Machine-learning estimates, not calculations

At the estimated HSE06 level, Zn on Si's site next to Zn on Si's site in α-quartz SiO2 (P3221) shows a binding energy (Zn_Si[−] + Zn_Si[−] ⇌ (Zn_Si–Zn_Si)[2−], positive means attraction) of 0.5 eV.